A fitted model's guesses for known or invented materials (not first-principles results).

compound & symmetry & theory & widest phonon gap [cm-1] \\
\hline
tetragonal Mn$_{2}$ZrO$_{4}$ & #91 & ML-r²SCAN & 16 \\